According to ML-r2SCAN+U, silver molybdenum oxide (AgMoO$_2$) [R$\bar{3}$m] has an average electron effective mass of 0.59 mₑ. At the ML-r2SCAN+U level, BiCoIrO6 [P42nm] shows an average electron effective mass of 0.59 mₑ. According to ML-r2SCAN meta-GGA, SrAl$_4$Te$_3$O$_3$ [P$\bar{3}$1c] has an average electron effective mass of 0.48 mₑ. According to ML-r2SCAN meta-GGA, scandium indium aluminum oxide (ScIn$_5$Al$_6$O$_{18}$) [Pmc2$_1$] has an average electron effective mass of 0.36 mₑ. At the ML-r2SCAN+rVV10 level, praseodymium sodium chloride (PrNa$_2$Cl$_5$) [Pnma] shows an average electron effective mass of 3.0 mₑ. At the ML-r2SCAN meta-GGA level, Y$_2$Te$_4$SO$_{14}$ [P2/c] shows an average electron effective mass of 1.90 mₑ. At the ML-r2SCAN+rVV10 level, W2Te3S [P-6m2] shows an average electron effective mass of 0.43 mₑ. According to ML-r2SCAN+rVV10, CsCe2CuS4 [Cmcm] has an average electron effective mass of 1.00 mₑ. At the ML-r2SCAN+rVV10 level, Cs2TcBrCl5 [I4mm] shows an average electron effective mass of 4.5 mₑ. At the ML-r2SCAN meta-GGA level, NiAs3P3Os2 [P-1] shows an average electron effective mass of 0.80 mₑ. At the ML-r2SCAN+U level, cesium calcium manganese fluoride (Cs$_2$CaMnF$_6$) [Fm$\bar{3}$m] shows an average electron effective mass of 0.48 mₑ. According to ML-r2SCAN+rVV10, Y$_3$U$_3$Si$_2$TeSe$_{15}$ [I$\bar{4}$m2] has an average electron effective mass of 9.1 mₑ. At the ML-r2SCAN+rVV10 level, CaY$_2$Te$_2$Se$_2$ [P2/m] shows an average electron effective mass of 0.43 mₑ. At the ML-HSE06 with spin-orbit coupling where it matters, over all directions level, barium strontium bismuth oxide (BaSr$_3$Bi$_2$O) [I4mm] shows an average electron effective mass of 0.213 mₑ. At the ML-r2SCAN+rVV10 level, strontium indium arsenide (Sr$_3$InAs$_3$) [Cmce] shows an average electron effective mass of 0.37 mₑ. According to ML-r2SCAN+rVV10, Cd$_6$GeTe$_8$ [P$\bar{4}$2m] has an average electron effective mass of 0.153 mₑ. At the ML-r2SCAN+rVV10 level, Nb2GeS4 [P21/c] shows an average electron effective mass of 0.61 mₑ. According to ML-r2SCAN meta-GGA, calcium actinium zirconium oxide (CaAc$_2$ZrO$_6$) [Cm] has an average electron effective mass of 0.80 mₑ. According to ML-r2SCAN meta-GGA, strontium calcium manganese fluoride (Sr$_2$Ca$_3$Mn$_2$F$_{14}$) [P4/mmm] has an average electron effective mass of 0.64 mₑ. At the ML-r2SCAN meta-GGA level, lanthanum scandium rhodium oxide (La$_2$ScRhO$_6$) [P2$_1$/c] shows an average electron effective mass of 1.13 mₑ. At the ML-r2SCAN meta-GGA level, InLiO4Pb [Imma, No. 74] shows an average electron effective mass of 0.34 mₑ. At the ML-r2SCAN meta-GGA level, α-hexalithium uranate shows an average electron effective mass of 31 mₑ. At the ML-r2SCAN meta-GGA level, RbBe4In6RhS15 [P21] shows an average electron effective mass of 1.77 mₑ. According to ML-r2SCAN+rVV10, KAgGeBr$_4$ [Imma] has an average electron effective mass of 0.56 mₑ.